Estimates from a network trained on simulations for materials that may not exist (not first-principles results).

With ML-r2SCAN+rVV10 with HSE06 band edges, we obtain for Ca3GeO(110) contacted by LuPd(111) (remark: this method failed a lab check) an n-type SBH of 0.76 eV. With ML-r2SCAN+rVV10, we obtain for Sr2Th3P7RuPt3 [Pccm] a predicted energy band gap of 0.00 eV. Calculations on the (11-1) surface of LaHfSbO5 [P21/c] (from the bulk band edges) with ML-r2SCAN meta-GGA yield an ionization potential of 5.84 eV. Calculations on the ZrN(100)/monolayer SnSe2 junction with ML-r2SCAN+rVV10 yield an unrelaxed work of separation W_sep of 2.42 J m-2. Calculations on Ce2HfN3(10-12) [P-3m1] with ML-r2SCAN meta-GGA yield a r2SCAN-calculated nitrogen adsorption energy ΔE_N of -0.63 eV. Calculations on TiTaS3 [P2_1/m] with ML-r2SCAN+rVV10 yield a K0 of 86 GPa. Calculations on a-Te55Ge21Sb17Se7 with ML-r2SCAN with HSE06's shift (remark: a learned potential made the glass; this method failed a lab check) yield a predicted optical band gap (Tauc) of 0.62 eV. With ML-r2SCAN+rVV10, we obtain for a-SnO2-Al2O3-ZnO (molar ratio 82.4:7:10.7) (remark: a learned potential made the glass) a tensile modulus of 131 GPa. Calculations on ordered GaAs0.25P0.75 [P-43m] with ML-r2SCAN meta-GGA yield a hole effective mass mp* of 0.39 m₀. With ML-r2SCAN+rVV10, we obtain for a-Ga2O3-HfO2 (molar ratio 73.9:26.1) (remark: a learned potential made the glass) a volumetric mass density of 5.99 g/cm³. Calculations on KAsTe2 [P6_3/mmc] with ML-r2SCAN meta-GGA yield a r2SCAN-calculated ε_inf of 13.7. Calculations on YRuGe [I4_1md] with ML-r2SCAN meta-GGA yield an unscreened plasma frequency of 2.91 eV. Calculations on Cs4FeSbO6 [Amm2] with ML-HSE06 hybrid DFT yield a predicted energy band gap of 3.86 eV. With ML-r2SCAN+rVV10, we obtain for HgGa2GeN4 [Pc] an isotopically pure average lattice thermal conductivity at 300 K (r2SCAN, BTE) of 14.1 W/m·K. With ML-r2SCAN+rVV10, we obtain for amorphous Al37K30Si28Sr5 oxide (remark: a learned potential made the glass) a formation energy per atom (E_form) of -2.97 eV atom⁻¹. Calculations on thorium dinitride [I4/mmm] with ML-r2SCAN, quasi-harmonic to first order yield a direction-averaged linear expansion coefficient αL(300 K) computed with the r2SCAN functional of 9.6 10⁻⁶/K.